Rough figures, taken from calculations and perturbed at random.

The approximate r2SCAN+rVV10 with HSE06 band edges number for the CBM of YF3 relative to BN of Pnma YF3(010) on P63/mmc BN(0001) is about 0.72 eV.
With the approximate r2SCAN+rVV10 with HSE06 band edges functional, the CBM of CaGa2As2 relative to AgCl for R-3m CaGa2As2(10-14) on Fm-3m AgCl(100) works out to about 1.0 eV.
This section concerns R3m ZrCl2(0001) on Ia-3 Mg3P2(100), whose CBM of ZrCl2 relative to Mg3P2 in approximate r2SCAN+rVV10 with HSE06 band edges is about 0.62 eV.
Estimated CBM of SrN2O6 relative to GeS for Pa-3 SrN2O6(100) on Pnma GeS(001) (approximate r2SCAN+rVV10 with HSE06 band edges): about 0.01 eV.
The predicted CBM of Bi4Si3O12 relative to SiC for a Bi4Si3O12(100) [I-43d]/4H SiC(11-20) junction, using approximate r2SCAN+rVV10 with HSE06 band edges, is -0.40 eV.
For an Al2O3(100) [C2/m]/Zn3P2(001) [P42/nmc] junction, the CBM of Al2O3 relative to Zn3P2 expected from approximate r2SCAN+rVV10 with HSE06 band edges is about -0.7 eV.
For a Bi2Te3(0001) [R-3m]/Rb2Te(111) [Fm-3m] junction, the approximate r2SCAN+rVV10 with HSE06 band edges CBM of Bi2Te3 relative to Rb2Te is -2.92 eV.
Evaluating the CBM of Si3Ge relative to SrAgP for P-4m2 Si3Ge(210) [diamond structure (310)] on P63/mmc SrAgP(10-12) with approximate r2SCAN+rVV10 with HSE06 band edges gives -0.5 eV.
For a Ba2HfS4(001) [I4/mmm]/HfZrO4(001) [P21] [ferroelectric hafnia (100)] junction, the approximate r2SCAN+rVV10 with HSE06 band edges CBM of Ba2HfS4 relative to HfZrO4 is about -1.76 eV.
Within approximate r2SCAN+rVV10 with HSE06 band edges, the CBM of Bi4Ge3O12 relative to SrO2 for a Bi4Ge3O12(100) [I-43d]/SrO2(001) [I4/mmm] junction comes to about -1.59 eV.
When a NbFeSb(110) [F-43m]/Ca2Si(011) [Pnma] junction is treated with approximate r2SCAN+rVV10 with HSE06 band edges, the CBM of NbFeSb relative to Ca2Si is 0.5 eV.
The value we adopt for the approximate r2SCAN+rVV10 with HSE06 band edges CBM of CuAlO2 relative to LiAlSi of a CuAlO2(01-12) [R-3m]/LiAlSi(110) [F-43m] junction is 1.34 eV.
If you need the CBM of GaSb relative to ZnAl2Te4 for a GaSb(100) [F-43m]/ZnAl2Te4(100) [I-4] junction, approximate r2SCAN+rVV10 with HSE06 band edges gives about -0.80 eV.
